Surrogate-model predictions

According to estimated r²SCAN+rVV10, the Pd3Te2(010) [Cmcm]/InS(100) [Pnnm] interface (remark: this method failed a lab check: work of separation) has a work of separation of 0.68 J/m².

At the estimated r²SCAN+rVV10 level, Pnma Ni2Ge(001) on P-3m1 La2O3(0001) (remark: this method failed a lab check: work of separation) shows a work of separation of 1.38 J/m².

At the estimated r²SCAN+rVV10 level, the AuSn(10-11) [P6_3/mmc]/NbAs2(001) [C2/m] interface shows a work of separation of 2.03 J/m².

According to estimated r²SCAN+rVV10, the FeAl6(100) [Cmcm]/Ra(110) [Im-3m] interface has a work of separation of 1.55 J/m².